C in hcp Co at 750 K / ML-r2SCAN / free energy of segregation to grain boundaries: -0.55 eV
Au₂RuSc₈ (C2/m) / ML-r2SCAN / plasma frequency: 1.46 eV
CeCs₂S₃ (C2/m) / ML-r2SCAN+rVV10 / hole mass: 3.05 m_e
Al(110)/TiS₃ monolayer junction / ML-r2SCAN+rVV10 with HSE06 band edges (remark: this method failed a lab check) / electron barrier: 0.12 eV
Li₈P₂Te (I4₁md) / ML-r2SCAN (remark: without LO-TO splitting) / highest zone-center phonon frequency: 476 cm⁻¹
aluminum containing dissolved tantalum at 900 kelvin / ML-r2SCAN / free energy of segregation to grain boundaries: -0.30 eV
NiSr₄Ca₃ (P4/mmm) / ML-r2SCAN / plasma frequency: 2.64 eV
Mg3InN3 (P63/m) / ML-r2SCAN / electronic permittivity: 6.21